Learned estimates of DFT results (not first-principles results).

Zr2Ti2PH7N2O3 [P-1] by ML-r2SCAN+rVV10 → hole mass 2.4 m_e